Predictions of a model fitted to DFT for known or invented materials (not first-principles results):

AlCr2O6Rb2Tl in P-1, #2 | ML-r2SCAN+rVV10 | band gap pressure coefficient: -12 meV/GPa
Ba2Bi2O5 in P2_1/c, #14 | ML-r2SCAN | band gap pressure coefficient: -37 meV/GPa